At the ML-r2SCAN level, amorphous Nb38La36Zr26 oxide (remark: a learned potential made the glass) shows a dielectric constant κ (static) of 23.5.
According to ML-r2SCAN, a-Te$_{0.57}$Se$_{0.22}$Sn$_{0.16}$P$_{0.05}$ (remark: a learned potential made the glass) has a dielectric constant κ (static) of 29.5.
At the ML-r2SCAN level, amorphous aluminum hafnium strontium oxynitride (Al$_{0.53}$Hf$_{0.24}$Sr$_{0.23}$O$_{0.661}$N$_{0.563}$) (remark: a learned potential made the glass) shows a dielectric constant κ (static) of 13.1.
According to ML-r2SCAN, a-Te$_{0.55}$Sb$_{0.28}$Se$_{0.17}$ (remark: a learned potential made the glass) has a dielectric constant κ (static) of 41.2.
According to ML-r2SCAN, a-Se$_{0.61}$P$_{0.39}$ (remark: a learned potential made the glass) has a dielectric constant κ (static) of 9.9.
According to ML-r2SCAN, a-Zn$_{0.88}$Sn$_{0.08}$Ga$_{0.04}$O$_x$ (remark: a learned potential made the glass) has a dielectric constant κ (static) of 12.8.
According to ML-r2SCAN, amorphous lanthanum boron oxynitride (La$_{0.87}$B$_{0.13}$O$_{0.896}$N$_{0.403}$) (remark: a learned potential made the glass) has a dielectric constant κ (static) of 26.9.
At the ML-r2SCAN level, a-Si$_{0.61}$Al$_{0.21}$B$_{0.18}$O$_x$ (remark: a learned potential made the glass) shows a dielectric constant κ (static) of 4.22.